# Neural-network predictions for real and hypothetical materials

CaAg2HfO4 (P2/c) / ML-r2SCAN, quasi-harmonic to first order / mean linear thermal expansion at 300 K by r2SCAN 5 10⁻⁶/K
tetragonal intermetallic MnFe₈ (I4/mmm, tetragonal), Fe–Mn antisite pair, charge: 0 / ML-r²SCAN / energy to exchange two nearby atoms -0.2 eV
RbBa6NaAgBi9 (I222), (130) surface / an ML model of the study of adsorption in HSE06 (starting from r2SCAN's structures) / adsorption energy of N by HSE06 1.1 eV
SiO₂/HfO₂ (amorphous, oxide dipole layer with B/Ho = 50/50) / ML-r²SCAN (remark: a learned potential made the glass; this method failed a lab check; the HfO2 is largely crystalline) / threshold shift -0.24 V
Hf3Mn2SiSn3 (P-1) / ML-HSE / estimated band gap 0.0 eV
Na6Ho(InO3)3 (P21/c), O vacancy / ML-DD-RSH-CAM (remark: further charges may be stable; 4f levels left out) / transition level above valence band (0/-1) 5.1 eV
GaP/GaAs₀.₀₆₂₅P₀.₉₃₇₅ heterojunction, strained to GaAs₀.₀₆₂₅P₀.₉₃₇₅ (001) / ML-HSE06 + spin-orbit coupling (remark: this method failed a lab check) / hole barrier from the first layer into the second 0.0 eV
tetragonal MgZnSi₂As₄ (I4̄, tetragonal) / ML-r²SCAN / electronic permittivity by r2SCAN 10
SrHfO₃/KTaO₃ heterojunction, strained to CaZrO₃ (001) / an ML model of a dielectric-dependent hybrid + spin-orbit coupling (remark: this method failed a lab check) / electron barrier from the first layer into the second -2.4 eV
triclinic scandium tellurate (P1, triclinic), neutral Te vacancy (VTe), Te-rich limit / ML-r²SCAN / defect formation energy 10.9 eV
tetragonal K₂Rb₇AsO₄F₆(100) slab (I4mm, tetragonal) / ML-r2SCAN+rVV10 / ionization potential 2.9 eV
Cu₃Au(111) coating on baddeleyite-type HfO₂(1̄11) / ML-r2SCAN+rVV10 (remark: this method failed a lab check) / work of separation 0.9 J/m²
non-crystalline Se₀.₄₁Te₀.₂₅Ge₀.₂₂Ga₀.₁₂ / ML-r2SCAN+rVV10 (remark: a learned potential made the glass) / formation energy -0.2 eV/atom
I4/mcm TiSb2(101) on Aea2 Si2CN4(100) / ML-r2SCAN+rVV10 (remark: this method failed a lab check) / work of separation 1.0 J/m²
tetragonal Ti₄O₅(100) on top of tetragonal BaTiO₃(100) / ML-r2SCAN+rVV10 (remark: this method failed a lab check) / work of separation 2.6 J/m²
non-crystalline In₀.₇₆W₀.₁₂Zn₀.₁₂Ox / ML-r²SCAN (remark: a learned potential made the glass) / static dielectric constant 17